Surrogate-model predictions

ML-r²SCAN+rVV10 run on P63/mmc Dy(0001) on P63/mmc MoTe2(0001) (remark: this method failed a lab check: work of separation) finished: work per unit area to separate the interface into two free surfaces = 1.66 J m-2
ML-r²SCAN+rVV10 run on orthorhombic MoP₂(010) on a hexagonal Si₃N₄(11-20) substrate (remark: this method failed a lab check: work of separation) finished: work per unit area to separate the interface into two free surfaces = 1.38 J m-2
ML-r²SCAN+rVV10 run on tetragonal Sr₄P₂O(001) on a tetragonal Cu₂ZnSnS₄(100) substrate finished: work per unit area to separate the interface into two free surfaces = 1.01 J m-2
ML-r²SCAN+rVV10 run on Fm-3m ScB12(111) on P63mc PbI2(0001) [4H polytype] (remark: this method failed a lab check: work of separation) finished: work per unit area to separate the interface into two free surfaces = 0.3 J m-2
ML-r²SCAN+rVV10 run on cubic Cr(110) on a trigonal Sb₂Te(0001) substrate finished: work per unit area to separate the interface into two free surfaces = 1.78 J m-2
ML-r²SCAN+rVV10 run on tetragonal TaO₂(100) on a tetragonal Pa(110) substrate finished: work per unit area to separate the interface into two free surfaces = 2.89 J m-2
ML-r²SCAN+rVV10 run on cubic RbAu(100) on a cubic MgSe(100) substrate finished: work per unit area to separate the interface into two free surfaces = 0.51 J m-2
ML-r²SCAN+rVV10 run on P4/mmm Ba2Nb5O9(001) on R-3m NiCl2(0001) (remark: this method failed a lab check: work of separation) finished: work per unit area to separate the interface into two free surfaces = 0.76 J m-2
ML-r²SCAN+rVV10 run on Ag(001) on WC-ended W2C(110) (ζ-Fe2N structure) (remark: this method has passed no lab check, and failed one on pairs that react) finished: reversible work per unit area to separate the interface into two free surfaces = 2.37 J m-2
ML-r²SCAN+rVV10 run on cubic TaC(100) on a hexagonal Li₃As(0001) substrate (remark: this method failed a lab check: work of separation) finished: work per unit area to separate the interface into two free surfaces = 0.88 J m-2
ML-r²SCAN+rVV10 run on hexagonal LiPd(0001) on a monoclinic Ta₂Se₃(10-1) substrate finished: work per unit area to separate the interface into two free surfaces = 1.57 J m-2
ML-r²SCAN+rVV10 run on orthorhombic Ag₂O₃(110) on a monoclinic HfSe₃(001) substrate finished: work per unit area to separate the interface into two free surfaces = 0.92 J m-2
ML-r²SCAN+rVV10 run on CrB-type TaB(111)/Mo(110) interface (remark: this method has passed no lab check, and failed one on pairs that react) finished: reversible work per unit area to separate the interface into two free surfaces = 5.08 J m-2
ML-r²SCAN+rVV10 run on rhombohedral LaAlO₃(01-12) on a monoclinic ZrSe₃(001) substrate finished: work per unit area to separate the interface into two free surfaces = 0.48 J m-2
ML-r²SCAN+rVV10 run on rhombohedral LaCuO₃(01-12) on a tetragonal CrO₂(101) substrate finished: work per unit area to separate the interface into two free surfaces = 3.52 J m-2
ML-r²SCAN+rVV10 run on F-43m HoNiSb(110) on I-42m Cu2HgSiTe4(103) finished: work per unit area to separate the interface into two free surfaces = 1.24 J m-2
ML-r²SCAN+rVV10 run on P4/mmm CoPt(100) on Cc Ga2Se3(010) (remark: this method failed a lab check: work of separation) finished: work per unit area to separate the interface into two free surfaces = 1.84 J m-2
ML-r²SCAN+rVV10 run on hexagonal Pt₂Si₃(10-10) on a tetragonal YSi₂(001) substrate finished: work per unit area to separate the interface into two free surfaces = 2.09 J m-2
ML-r²SCAN+rVV10 run on tetragonal TiSb₂(110) on a hexagonal Ti(0001) substrate finished: work per unit area to separate the interface into two free surfaces = 3 J m-2
ML-r²SCAN+rVV10 run on hexagonal Mn₅Ge₃(10-10) on a tetragonal CdZnTe₂(100) [zincblende (110)] substrate (remark: this method failed a lab check: work of separation) finished: work per unit area to separate the interface into two free surfaces = 0.94 J m-2
ML-r²SCAN+rVV10 run on cubic Ag(111) on an orthorhombic NiSi(011) substrate finished: work per unit area to separate the interface into two free surfaces = 2.19 J m-2
ML-r²SCAN+rVV10 run on tetragonal CoF₂(100) on an orthorhombic Ag₂GeS₃(100) substrate finished: work per unit area to separate the interface into two free surfaces = 0.29 J m-2
ML-r²SCAN+rVV10 run on I41/amd Sn(110) on I4/mmm Ba2ZnN2(101) (remark: this method failed a lab check: work of separation) finished: work per unit area to separate the interface into two free surfaces = 0.62 J m-2
ML-r²SCAN+rVV10 run on β-YF3-type YF₃(010)/Pb(111) interface (remark: this method failed a lab check: a work of adhesion's change between two substrates) finished: reversible work per unit area to separate the interface into two free surfaces = 0.26 J m-2
ML-r²SCAN+rVV10 run on R-3c LaCuO3(11-20) on Fm-3m CaSe(100) (remark: this method failed a lab check: work of separation) finished: work per unit area to separate the interface into two free surfaces = 1.18 J m-2
ML-r²SCAN+rVV10 run on P63mc InN(0001)B on R-3m KSmS2(0001) finished: work per unit area to separate the interface into two free surfaces = 0.78 J m-2
ML-r²SCAN+rVV10 run on orthorhombic BaTiO₃(100) on a cubic GeTe(100) substrate finished: work per unit area to separate the interface into two free surfaces = 0.91 J m-2
ML-r²SCAN+rVV10 run on tetragonal ZnF₂(100) on a tetragonal AgInTe₂(110) substrate finished: work per unit area to separate the interface into two free surfaces = 0.48 J m-2
ML-r²SCAN+rVV10 run on P42/nmc ZrO2(100) on Pbcn Rh2S3(001) finished: work per unit area to separate the interface into two free surfaces = 0.83 J m-2
ML-r²SCAN+rVV10 run on hexagonal Zr₃Al₃C₅(0001) on a cubic PtAl(111) substrate finished: work per unit area to separate the interface into two free surfaces = 3.28 J m-2
ML-r²SCAN+rVV10 run on P-6m2 MoP(10-11) on Pm-3m YPd3(100) finished: work per unit area to separate the interface into two free surfaces = 3.47 J m-2
ML-r²SCAN+rVV10 run on cubic Ni₃Si(110) on a cubic Cu₁₅Si₄(110) substrate finished: work per unit area to separate the interface into two free surfaces = 4.35 J m-2